Surrogate-model predictions

crystal & space group & case & functional & remark & result \\
\hline
silicon & - & nearest-neighbour configuration of N on the Si sublattice and Pd at a site normally held by Si & estimated HSE06 & - & fixed-charge binding energy (q = 0) 1.55 eV \\
cubic Y2O3 & Ia-3 & Ge_Y-Mn_Y pair & ML-predicted HSE06 & shallow levels aren't counted & (+1/0) level measured from the valence band maximum 2.33 eV \\
3C-SiC & F-43m & P on Si's site next to vanadium (V, which isn't a vacancy) on C's site & ML-estimated hybrid DFT (HSE06) & - & pairing energy ((P(Si)-vanadium(C))⁰ formed from P(Si)⁺ + vanadium(C)⁰ + e⁻, energy released on pairing) 0.98 eV \\
HfSiO4 & - & C_int in the 0 charge state, zircon-type & ML-predicted r2SCAN & - & long-range migration barrier 1.67 eV \\